ML-r2SCAN+rVV10 predicts that Sc(0001)/Co-terminated CoSi(111) (remark: this method failed a lab check) has a work of separation of 4.14 J/m².
ML-r2SCAN+rVV10 gives Li(110)/rock salt-structured TaN(110) (remark: this method failed a lab check) a work of separation of 2.64 J/m².
ML-r2SCAN+rVV10 gives Ti(0001)/baddeleyite-structured ZrO2(111) (remark: this method failed a lab check) a work of separation of 2.73 J/m².
ML-r2SCAN+rVV10 predicts that Y(0001)/YAlO3(001) (remark: this method failed a lab check) has a work of separation of 2.06 J/m².
ML-r2SCAN+rVV10 gives Pt3Sn(111)/SrF2(111) (remark: this method failed a lab check) a work of separation of 0.49 J/m².
ML-r2SCAN+rVV10 predicts that Pd(001) on Si-ended CoSi(111) (FeSi structure) (remark: this method failed a lab check) has a work of separation of 4.02 J/m².
ML-r2SCAN+rVV10 predicts that Cr(110)/Mg-terminated KMgF3(001) (remark: this method failed a lab check) has a work of separation of 0.59 J/m².
ML-r2SCAN+rVV10 predicts that RuAl(110)/Ni2B(112) (remark: this method failed a lab check) has a work of separation of 4.28 J/m².
ML-r2SCAN+rVV10 gives Au(111)/C49-structured TiSi2(111) (remark: this method failed a lab check) a work of separation of 2.15 J/m².
ML-r2SCAN+rVV10 gives Al3Sc(111)/YPO4(100) (remark: this method failed a lab check) a work of separation of 0.74 J/m².
ML-r2SCAN+rVV10 gives Ti(0001) on ZrO2(−111) (baddeleyite structure) (remark: this method failed a lab check) a work of separation of 2.72 J/m².
ML-r2SCAN+rVV10 predicts that Al(001)/Al-terminated Nb2AlC(0001) (remark: this method failed a lab check) has a work of separation of 2.54 J/m².
ML-r2SCAN+rVV10 gives Sc(0001)/bixbyite-structured In2O3(110) (remark: this method failed a lab check) a work of separation of 4.39 J/m².
ML-r2SCAN+rVV10 predicts that Rh(111) on Ta-ended TaN(0001) (ε-TaN structure) (remark: this method failed a lab check) has a work of separation of 6.54 J/m².
ML-r2SCAN+rVV10 gives Pb(111)/SrF2(110) (remark: this method failed a lab check) a work of separation of 0.31 J/m².
ML-r2SCAN+rVV10 gives Cu3Au(111)/ZrSi(210) (remark: this method failed a lab check) a work of separation of 2.77 J/m².